Properties predicted by machine learning (not calculations)

* Ba2SrCaSe4 (P2/m): ML-r²SCAN+rVV10 elastic shear modulus 27.4 GPa